Surrogate-model predictions

| crystal | functional | remark | result |
|---|---|---|---|
| Fd-3m bismuth stannate (110) covered by Fd-3m YPt2(110) | ML-predicted r2SCAN+rVV10 | this method failed a lab check: work of separation | interface separation energy 2.1 J/m² |
| P63/mmc ruthenium(10-10) covered by I4/mcm cobalt distannide (101) | ML-predicted r2SCAN+rVV10 | - | interface separation energy 3.3 J/m² |
| Cmcm Nb2B3(111) covered by P63/mmc lanthanum(0001) | ML-predicted r2SCAN+rVV10 | - | interface separation energy 3 J/m² |
| Fm-3m Co2MnGa(110) on Fd-3m La2Zr2O7(110) | ML-predicted r2SCAN+rVV10 | this method failed a lab check: work of separation | interface separation energy 1.1 J/m² |
| Pm-3m TbHg(110) covered by P42/mnm V8N(110) | ML-predicted r2SCAN+rVV10 | - | interface separation energy 3.1 J/m² |
| I41md niobium phosphide (001) covered by P-62m palladium silicide (0001) | ML-predicted r2SCAN+rVV10 | - | interface separation energy 3.9 J/m² |
| Sn-terminated zirconium tin carbide (0001) with a lithium(110) overlayer | ML-predicted r2SCAN+rVV10 | this method has passed no lab check, and failed one on pairs that react | work of interfacial separation per unit area 2.3 J/m² |
| I4/mcm copper dialuminide (211) covered by Pnma hafnium monosilicide (001) | ML-predicted r2SCAN+rVV10 | - | interface separation energy 2.7 J/m² |
| I-42d copper indium telluride (001) covered by I4/mmm TaNi2(112) | ML-predicted r2SCAN+rVV10 | this method failed a lab check: work of separation | interface separation energy 3.1 J/m² |
| F-43m aluminum phosphide (110) covered by Fm-3m lithium antimonide (110) | ML-predicted r2SCAN+rVV10 | - | interface separation energy 0.9 J/m² |
| Pmc21 AlInN2(100) [wurtzite (11-20)] covered by Pm-3m cesium auride (110) | ML-predicted r2SCAN+rVV10 | - | interface separation energy 0.7 J/m² |
| P-1 In4Sn3O12(001) covered by Pmmn copper monotelluride (001) | ML-predicted r2SCAN+rVV10 | this method failed a lab check: work of separation | interface separation energy 0.4 J/m² |
| osmium dioxide (101) with a titanium aluminide (101) overlayer | ML-predicted r2SCAN+rVV10 | this method has passed no lab check, and failed one on pairs that react | work of interfacial separation per unit area 4.8 J/m² |
| I4/mmm protactinium(110) covered by Fd-3m HfMo2(110) | ML-predicted r2SCAN+rVV10 | - | interface separation energy 4.2 J/m² |
| P63/mmc lithium phosphide (10-10) covered by P63/mcm Zr5Al3C(0001) | ML-predicted r2SCAN+rVV10 | this method failed a lab check: work of separation | interface separation energy 1.8 J/m² |
| Fd-3m germanium(100) covered by Im-3m vanadium(100) | ML-predicted r2SCAN+rVV10 | this method failed a lab check: work of separation | interface separation energy 3.3 J/m² |
| I41/amd titanium dioxide (101) covered by Pm-3m TbHg(110) | ML-predicted r2SCAN+rVV10 | this method failed a lab check: work of separation | interface separation energy 2.3 J/m² |
| lanthanum phosphate (001) with a sodium(110) overlayer | ML-predicted r2SCAN+rVV10 | this method failed a lab check: a work of adhesion's change between two substrates | work of interfacial separation per unit area 0.7 J/m² |
| Pmmn Ag3Sn(001) on P63/mmc InGaO3(0001) | ML-predicted r2SCAN+rVV10 | this method failed a lab check: work of separation | interface separation energy 0.7 J/m² |
| I-42m Cu2ZnSiTe4(110) covered by Fm-3m nickel(111) | ML-predicted r2SCAN+rVV10 | this method failed a lab check: work of separation | interface separation energy 1.2 J/m² |
| R-3m GaGeTe(0001) on P41212 SiO2(001) | ML-predicted r2SCAN+rVV10 | - | interface separation energy 0.6 J/m² |
| Pm-3n trimolybdenum silicide (100) covered by I4/mcm diiron boride (001) | ML-predicted r2SCAN+rVV10 | - | interface separation energy 4.8 J/m² |
| Pm-3m HoHg(100) on P63/mmc Ti3AlC2(0001) | ML-predicted r2SCAN+rVV10 | - | interface separation energy 3.3 J/m² |
| I4/mmm Th2N2Te(101) covered by P-3m1 CaMg2Sb2(0001) | ML-predicted r2SCAN+rVV10 | - | interface separation energy 0.9 J/m² |
| Cmce Ba2PdF6(111) covered by R-3c alumina(0001) | ML-predicted r2SCAN+rVV10 | - | interface separation energy 1.3 J/m² |
| P63/mmc ruthenium(0001) covered by I41md tantalum phosphide (103) | ML-predicted r2SCAN+rVV10 | - | interface separation energy 4 J/m² |
| Pm-3m LaPd3(111) covered by P63/mmc osmium(0001) | ML-predicted r2SCAN+rVV10 | - | interface separation energy 3.4 J/m² |
| P63/mmc copper(II) sulfide (0001) covered by Cmcm Nb2B3(010) | ML-predicted r2SCAN+rVV10 | - | interface separation energy 3.6 J/m² |
| P6/mmm LaCu2(0001) covered by P6/mmm yttrium disilicide (10-11) | ML-predicted r2SCAN+rVV10 | - | interface separation energy 2.4 J/m² |
| Cmcm tantalum monoboride (001) covered by Pnma palladium monosilicide (101) | ML-predicted r2SCAN+rVV10 | - | interface separation energy 4 J/m² |
| Pnma dinickel germanide (001) covered by Im-3m vanadium(110) | ML-predicted r2SCAN+rVV10 | - | interface separation energy 4.9 J/m² |
| P63/mmc trititanium aluminide (0001) covered by P-6m2 tantalum nitride (10-11) | ML-predicted r2SCAN+rVV10 | - | interface separation energy 4.1 J/m² |